{"compound": "interface of Si0.0625Ge0.875Sn0.0625 with Ge, pseudomorphic on Ge(110)", "method": "ML-HSE06 with spin–orbit coupling", "remark": "this method failed a lab check", "conduction band offset (second layer relative to the first layer) [eV]": 0.05}
{"compound": "AgSe", "space_group": "Fm-3m, cubic", "system": "point defect V_Ag^{×}, silver-rich environment", "method": "ML-r²SCAN+rVV10", "formation enthalpy [eV]": 0.77}
{"compound": "ScNi3Si2", "space_group": "P6/mmm", "system": "(11-22) surface", "method": "ML-r2SCAN", "workfunction [eV]": 4.37}
{"compound": "Li3S2", "space_group": "R-3, rhombohedral", "method": "ML-r2SCAN", "κL (avg., isotopically pure, 300 K, r2SCAN-BTE) [W/(m K)]": 2.87}